Estimates, from a fitted model

Columns: ML-estimated volume per atom [Å³]; ML-estimated rigidity [GPa]
Sr₂MgTlV₄: 23 26.8
LaSmNb3ClO10: 14.2 57
RbLiSeO₄: 16.6 14.1
CuN₄ClO₄: 15.1 8.0
FeF₆O₇Cl₃H₂: 13.5 9.1
Li4Sb8WO17: 15.2 18.3
P1̄ Si₈H₈I₂BrO₂Rh: 19.1 8.6
Rb9Cd6C8O24F5: 15.3 21.0